{"formula": "Sn3TiO8 (02-21) surface", "sg": "R-3, rhombohedral", "xc": "ML-r²SCAN+rVV10", "surface energy per unit area [J/m²]": 1.6}
{"formula": "GeSeS", "sg": "Cc", "case": "(010) surface", "xc": "ML-r2SCAN", "surface energy per unit area [J/m²]": 0.3}
{"formula": "Zr3AlRu", "sg": "Cmcm", "case": "(021) surface", "xc": "ML-r²SCAN+rVV10", "surface energy per unit area [J/m²]": 2.1}
{"formula": "Ti2Ni9As", "sg": "P4/mmm", "case": "(001) surface", "xc": "ML-r2SCAN", "surface energy per unit area [J/m²]": 1.8}
{"formula": "Ga5Tl3", "sg": "Pbcm", "case": "(131) surface", "xc": "ML-r2SCAN", "surface energy per unit area [J/m²]": 0.3}
{"formula": "ScCuBaS3 (010) surface", "sg": "Cmcm, orthorhombic", "xc": "ML-r²SCAN+D4", "surface energy per unit area [J/m²]": 0.7}
{"formula": "Al11GaHg12K12Se36 (010) surface", "sg": "Cm, monoclinic", "xc": "ML-r2SCAN", "surface energy per unit area [J/m²]": 0.3}
{"formula": "CdHg2Se2S (310) surface", "sg": "Cmc21, orthorhombic", "xc": "ML-r2SCAN", "surface energy per unit area [J/m²]": 0.2}
{"formula": "Zr5Hf2B4N4 (20-21) surface", "sg": "P63/mmc, hexagonal", "xc": "ML-r2SCAN", "surface energy per unit area [J/m²]": 2.6}
{"formula": "GaCsSiO4 (10-10) surface", "sg": "P63, hexagonal", "xc": "ML-r2SCAN", "surface energy per unit area [J/m²]": 1.1}
{"formula": "BeMn4KAs4 (101) surface", "sg": "Immm, orthorhombic", "xc": "ML-r2SCAN", "surface energy per unit area [J/m²]": 0.5}
{"formula": "Co4Rh2Hg2Sb", "sg": "Cmmm", "case": "(061) surface", "xc": "ML-r2SCAN", "surface energy per unit area [J/m²]": 0.9}
{"formula": "BeScZr6Si2 (110) surface", "sg": "P4/n, tetragonal", "xc": "ML-PBEsol", "surface energy per unit area [J/m²]": 1.9}
{"formula": "PdTh2 (211) surface", "sg": "I4/mcm, tetragonal", "xc": "ML-r2SCAN", "surface energy per unit area [J/m²]": 1.3}
{"formula": "TaCoO4 (011) surface", "sg": "Cmcm, orthorhombic", "xc": "ML-r²SCAN+U", "surface energy per unit area [J/m²]": 1.1}
{"formula": "Dy10Tl6VTc2P", "sg": "R-3m", "case": "(10-14) surface", "xc": "ML-PBEsol", "surface energy per unit area [J/m²]": 1.2}
{"formula": "SnIn2Te (110) surface", "sg": "I-42d, tetragonal", "xc": "ML-r2SCAN", "surface energy per unit area [J/m²]": 0.4}
{"formula": "Pr2NiTiO6", "sg": "P21/c", "case": "(110) surface", "xc": "ML-r²SCAN+U", "surface energy per unit area [J/m²]": 1.4}
{"formula": "Al4Rh6Sc (20-23) surface", "sg": "P-6m2, hexagonal", "xc": "ML-r2SCAN", "surface energy per unit area [J/m²]": 2.0}
{"formula": "Ag2ScYTe4", "sg": "Cm", "case": "(31-1) surface", "xc": "ML-r²SCAN+rVV10", "surface energy per unit area [J/m²]": 0.5}
{"formula": "PbPd6U (100) surface", "sg": "Fm-3m, cubic", "xc": "ML-r2SCAN", "surface energy per unit area [J/m²]": 1.4}
{"formula": "Bi4GeS3 (201) surface", "sg": "Cmmm, orthorhombic", "xc": "ML-r²SCAN+rVV10", "surface energy per unit area [J/m²]": 0.3}
{"formula": "RuCo (10-10) surface", "sg": "P-6m2, hexagonal", "xc": "ML-r2SCAN", "surface energy per unit area [J/m²]": 2.5}
{"formula": "VGa4LiO8 (131) surface", "sg": "C2/m, monoclinic", "xc": "ML-r2SCAN", "surface energy per unit area [J/m²]": 1.2}
{"formula": "Sn3NbGe6N4 (100) surface", "sg": "P21, monoclinic", "xc": "ML-r2SCAN", "surface energy per unit area [J/m²]": 0.5}
{"formula": "RuZn8Eu7Sb16", "sg": "I-4", "case": "(112) surface", "xc": "ML-r2SCAN", "surface energy per unit area [J/m²]": 0.6}
{"formula": "PtSm2Ge3 (10-11) surface", "sg": "P6/mmm, hexagonal", "xc": "ML-r2SCAN", "surface energy per unit area [J/m²]": 1.2}
{"formula": "Sc8Hf4CN9 (110) surface", "sg": "I-43m, cubic", "xc": "ML-r2SCAN", "surface energy per unit area [J/m²]": 1.9}
{"formula": "PtAs4F12", "sg": "I-43m", "case": "(210) surface", "xc": "ML-r²SCAN+rVV10", "surface energy per unit area [J/m²]": 0.2}
{"formula": "Bi2LiAgTe2Se2 (0001) surface", "sg": "R-3m, rhombohedral", "xc": "ML-r²SCAN+rVV10", "surface energy per unit area [J/m²]": 0.4}
{"formula": "V2NaLiO6 (110) surface", "sg": "C2/c, monoclinic", "xc": "ML-r2SCAN", "surface energy per unit area [J/m²]": 0.4}
{"formula": "LiCl4 (110) surface", "sg": "P21/c, monoclinic", "xc": "ML-r²SCAN+rVV10", "surface energy per unit area [J/m²]": 0.2}